# Approximate values from a learned model for materials that may not exist

ML-r²SCAN+U predicts that orthorhombic SrCr3(PO4)3 [No. 74] has an ω_max of 1192 cm-1.